| compound | space group | system | method | remark | result |
|---|---|---|---|---|---|
| yttrium titanium tantalate(2-1-13) surface | P312 | - | ML-r2SCAN meta-GGA | - | surface energy 1.1 J/m^2 |
| Li15PuU2O18(100) surface | C2/c | - | ML-r2SCAN+rVV10 | - | ionization energy 5.0 eV |
| Lu3RhO6(110) surface | P21/c | - | ML-r2SCAN+rVV10 | - | ionization energy 4.2 eV |
| amorphous SiO2–HfO2 dielectric stack incorporating a layer of Rb–Sc–O with cation fractions of 75% Rb and 25% Sc | - | - | ML-r2SCAN meta-GGA | a learned potential made the glass; this method failed a lab check; the HfO2 is largely crystalline | threshold voltage shift -1.67 V |
| Ga2AlP3HCl | C2/m | - | ML-r2SCAN+rVV10 | - | formation energy -0.6 eV per atom |
| Ra6Si6B3N5O15 | P1 | - | ML-r2SCAN meta-GGA | - | average linear thermal expansivity at room temperature 8 10⁻⁶/K |
| F-43m TiNiSn(100)/C2/c LaNbO4(22-1) | - | - | ML-r2SCAN+rVV10 | this method failed a lab check | interface separation energy 1.5 J/m^2 |
| CsSbBrF3 | P-1 | - | ML-HSE06 hybrid DFT | - | estimated bandgap 4.9 eV |
| Fm-3m VH2(111)/P4mm BaTiO3(110) | - | - | ML-r2SCAN+rVV10 with HSE06 band edges | this method failed a lab check | n-SBH 0.0 eV |
| melt-quenched amorphous Hf–Ca–O (32.7 at.% Hf, 1 at.% Ca and 66.3 at.% O) | - | - | ML-r2SCAN+rVV10 | a learned potential made the glass | energy of formation -3.7 eV per atom |
| BiNbO4 | P-1 | W on Nb's site, in the growth that favours it most | ML-r2SCAN with HSE06 band edges | further charges may be stable | formation energy with the Fermi level at midgap -0.8 eV |
| ScAs3Se6 | Cm | - | ML-HSE06 hybrid DFT | - | high-frequency dielectric constant 14 |